Calculated results with some random noise added

## monoclinic HfO2 [P21/c], V_Hf-Li_i complex
approximate HSE06 results
remark: the host may rearrange around v_Hf–Li_i(+1)
transition level above valence band (+1/-1): 1.64 eV